# ML estimates for possibly hypothetical materials (not calculations)

Q: What does ML-r2SCAN with HSE06 band edges give for interstitial H in BAs (F-43m) (remark: further charges may be stable)?
A: The (+/0) donor level above the valence band is 0.72 eV.

Q: What does ML-DD-RSH-CAM give for I(Te) in cubic Nb3Sb2Te5 (I-43m) (remark: further charges may be stable)?
A: The (+/0) donor level above the valence band is 1.17 eV.